formula	theory	Schottky barrier height for electrons [eV]
RuAl(110) on SiO2(101) (α-cristobalite structure)	ML-r2SCAN+rVV10 with HSE06 band edges	3.7
Au(001)/lithium metasilicate-type Li₂SiO₃(100) stack	ML-r2SCAN+rVV10 with HSE06 band edges	4.3
Hf(0001)/rock salt-type KBr(001) stack	ML-r2SCAN+rVV10 with HSE06 band edges	1.4
CuZn(110)/M′-fergusonite-type YTaO₄(−111) stack	ML-r2SCAN+rVV10 with HSE06 band edges	1.7
Cd(0001)/SrO-ended cubic perovskite-type SrTiO₃(001) stack	ML-r2SCAN+rVV10 with HSE06 band edges	1.0
Mg(0001)/orthorhombic perovskite-type CaZrO₃(001) stack	ML-r2SCAN+rVV10 with HSE06 band edges	0.9
Pt(111) on YTaO4(010) (M′-fergusonite structure)	ML-r2SCAN+rVV10 with HSE06 band edges	1.9
Hf(0001)/X2 oxyorthosilicate-type Y₂SiO₅(001) stack	ML-r2SCAN+rVV10 with HSE06 band edges	2.2
Pd(111)/lithiophosphate-type Li₃PO₄(110) stack	ML-r2SCAN+rVV10 with HSE06 band edges	5.2
Mo(110)/shcherbinaite-type V₂O₅(001) stack	ML-r2SCAN+rVV10 with HSE06 band edges	0.4
Pt(111)/rock salt-type MgO(001) stack	ML-r2SCAN+rVV10 with HSE06 band edges	4.4
Ir(001)/baryte-type BaSO₄(001) stack	ML-r2SCAN+rVV10 with HSE06 band edges	4.6